Rough figures, taken from calculations and perturbed at random

When vacancy-assisted diffusion of substitutional La on Hf sites in hafnium oxide (space group Pca2_1, orthorhombic) (polar orthorhombic, charge state -5) is calculated with approximate r2SCAN (remark: The r2SCAN search in 96 sites also met a path whose top is at only about 2.7 eV), the migration barrier in the (0 1 0) plane is 2.73 eV.

When W migration by the interstitial mechanism in SnO2 (space group P42/mnm) (rutile, charge +6) is calculated with approximate r2SCAN (remark: r2SCAN's barrier changed by -0.32 eV from the smaller supercell to the larger, so it may not be converged in the cell's size; In r2SCAN another form that isn't compact lies up to 0.2 eV below the one that the barrier counts from; The lowest form's or the saddle's largest moves, in the smaller cell and then in HSE06, add up to over 0.8 Å, so HSE06's value is less sure), the migration barrier in the (0 0 1) plane is 1.85 eV.

We ran approximate HSE06 on an Al_Ge-Si_Ge pair in alpha-quartz germanium dioxide and found that its pairing energy (Fermi level at the conduction band minimum, energy released on pairing) is -0.17 eV.

When N_i migration in magnesium oxide (space group Fm-3m, cubic) (rock-salt, charge state +1, unpaired electrons: 2) is calculated with approximate r2SCAN, the migration barrier for 3D diffusion is 2.4 eV.

We ran approximate HSE06 on a V_Ga-V_O pair in IGZO (space group P2/m, monoclinic) (ordered alloy phase) (remark: the host may rearrange around v_Ga(0); v_Ga can rearrange into a lower defect) and found that its pairing energy (neutral pair from neutral constituents, energy released on pairing) is 4.47 eV.

When the point defect C_O in monoclinic zirconia (space group P2_1/c, monoclinic) is calculated with approximate HSE06 (remark: the host may rearrange around C_O(+4)), the (4+/3+) CTL above the VBM is 2.72 eV.

When a Ca_Al-Li_Al pair in wurtzite aluminum nitride (space group P6_3mc, hexagonal) is calculated with approximate HSE06 (remark: the host may rearrange around Ca_Al–Li_Al(+2)), the pairing energy (Ca_Al^{+} + Li_Al^{+} -> (Ca_Al–Li_Al)^{2+}, energy released on pairing) is 1.1 eV.

We ran approximate r2SCAN on vacancy-assisted diffusion of substitutional Ti on Al sites in aluminum arsenide (space group F-43m, cubic) (zinc-blende, charge state -2) and found that its migration barrier for 3D diffusion is 1.97 eV.

When a La_Hf-W_Hf pair in ordered Hf0.5Zr0.5O2 (space group Pc, monoclinic) (ordered alloy phase) is calculated with approximate HSE06, the (-/2-) CTL above the VBM is 4.89 eV.

When Sb migration by the interstitial mechanism in BAs (space group F-43m) (zinc-blende, charge +1) is calculated with approximate HSE06, the migration barrier for 3D diffusion is 2.81 eV.

When Cl_i migration in alumina (space group C2/m, monoclinic) (θ-phase, charge state +1) is calculated with approximate r2SCAN, the migration energy along [0 1 0] is 0.25 eV.

We ran approximate HSE06 on an Al_Si-C_N pair in sinoite (disilicon dinitride oxide) and found that its (-/2-) CTL above the VBM is 3.43 eV.

We ran approximate HSE06 on a Ga_Si-Ga_Si pair in diamond cubic silicon (space group Fd-3m, cubic) and found that its pairing energy (Ga_Si^{-} + Ga_Si^{-} + h⁺ -> (Ga_Si–Ga_Si)^{-}, energy released on pairing) is 0.24 eV.

When a C_Ga-Mg_Ga pair in wurtzite gallium nitride is calculated with approximate HSE06, the (+/0) CTL above the VBM is 1.2 eV.

We ran approximate HSE06 on a V_Te-V_Te pair in zinc telluride (space group F-43m, cubic) (remark: v_Te–v_Te can rearrange into a lower defect; v_Te can rearrange into a lower defect) and found that its pairing energy (V_Te^{0} + V_Te^{2+} -> (V_Te–V_Te)^{2+}, energy released on pairing) is 0.55 eV.

When a N_O-V_Y pair in cubic yttrium oxide (space group Ia-3, cubic) is calculated with approximate HSE06, the pairing energy (N_O^{2+} + V_Y^{0} -> (N_O–V_Y)^{2+}, energy released on pairing) is 5.59 eV.

We ran approximate HSE06 on an In_Ga-Mg_Ga pair in cubic gallium arsenide and found that its pairing energy (neutral pair from neutral constituents, energy released on pairing) is 0.03 eV.

We ran approximate HSE06 on a Mg_Si-Sc_Si pair in 4H-silicon carbide and found that its (+/0) CTL above the VBM is -0.08 eV.

When Be migration by the interstitial mechanism in InGaAs2 (space group P-4m2) (ordered zinc-blende, charge +2) is calculated with approximate r2SCAN, the migration barrier in the (0 0 1) plane is 1.19 eV.

When Sb_i migration in cadmium telluride (space group F-43m, cubic) (zinc-blende, charge state +3) is calculated with approximate HSE06, the migration barrier for 3D diffusion is 1.15 eV.

We ran approximate HSE06 on a Ti_Hf-Y_Hf pair in zircon-type hafnium silicate and found that its (0/-) CTL above the VBM is 0.49 eV.

When a F_S-P_S pair in molybdenite (molybdenum disulfide) (space group P6_3/mmc, hexagonal) is calculated with approximate HSE06, the pairing energy (neutral pair from neutral constituents, energy released on pairing) is 0.96 eV.

We ran approximate HSE06 on an As_Ge-F_i pair in diamond-cubic germanium and found that its pairing energy (As_Ge^{+} + F_i^{-} -> (As_Ge–F_i)^{0}, energy released on pairing) is 0.71 eV.

When vacancy-assisted diffusion of substitutional Cu on Ni sites in nickel monosilicide (space group Pnma, orthorhombic) (orthorhombic) is calculated with approximate r2SCAN, the migration energy along [0 1 0] is 2.3 eV.

When Ti on Ga's site next to Zn on Ga's site in beta-Ga2O3 (space group C2/m) is calculated with approximate HSE06, the (0/-) CTL below the CBM is 0.55 eV.

When Ar migration by the interstitial mechanism in LiTaO3 (space group R3c) (rhombohedral, charge 0) is calculated with approximate HSE06, the migration barrier for 3D diffusion is 2.37 eV.

When S on C's site next to interstitial C in C (space group Fd-3m) is calculated with approximate HSE06, the (2+/+) CTL above the VBM is 0.57 eV.

When a Ge_Si-Sn_Si pair in alpha-quartz silica (space group P3_221, trigonal) is calculated with approximate HSE06, the pairing energy (neutral pair from neutral constituents, energy released on pairing) is 0.3 eV.

When an Al_Si-C_N pair in beta-silicon nitride is calculated with approximate HSE06, the pairing energy (neutral pair from neutral constituents, energy released on pairing) is 1.19 eV.

When In_i migration in yttrium oxyfluoride (space group R-3m, rhombohedral) (rhombohedral, charge state +3) is calculated with approximate r2SCAN (remark: r2SCAN's barrier changed by +0.36 eV from the smaller supercell to the larger, so it may not be converged in the cell's size; In r2SCAN the search met a form with two or more host atoms on other elements' sites, 3.2 eV under the path's top; The lowest form's or the saddle's largest moves, in the smaller cell and then in HSE06, add up to over 0.8 Å, so HSE06's value is less sure), the migration barrier in the (0 0 1) plane is 4.11 eV.

We ran approximate HSE06 on B on Be's site next to F on O's site in wurtzite BeO (space group P63mc) (remark: B_Be–F_O can rearrange into a lower defect) and found that its (0/-) CTL above the VBM is 7.17 eV.

We ran approximate HSE06 on a Si_Al-Sr_La pair in rhombohedral lanthanum aluminate and found that its pairing energy (Fermi level at the valence band maximum, energy released on pairing) is -0.22 eV.